Properties predicted by machine learning for possibly hypothetical materials (not calculations):

LiInS$_2$ (lithium indium disulfide) [I$\bar{4}$2d] by ML-r2SCAN meta-GGA => formation energy from the elements -1.13 eV per atom
TlAc2PuO8 [P2/m] by ML-r2SCAN meta-GGA => formation energy from the elements -2.67 eV per atom
Sr$_3$Al$_4$Ag$_6$Ge$_3$S$_{18}$ [I222] by ML-r2SCAN meta-GGA => formation energy from the elements -0.99 eV per atom
LiGa$_3$Ge$_6$Pt$_3$O$_{20}$ [P4/nmm] by ML-r2SCAN meta-GGA => formation energy from the elements -1.57 eV per atom
Y$_3$PtGa [Pmmn] by ML-r2SCAN meta-GGA => formation energy from the elements -0.84 eV per atom
Y$_2$Ir$_2$Cu [C2/c] by ML-r2SCAN meta-GGA => formation energy from the elements -0.71 eV per atom
CaSc$_6$Ti$_2$MnP$_{10}$ [P4/mbm] by ML-r2SCAN+rVV10 => formation energy from the elements -1.42 eV per atom
InTe$_2$ [Cmcm] by ML-r2SCAN meta-GGA => formation energy from the elements -0.29 eV per atom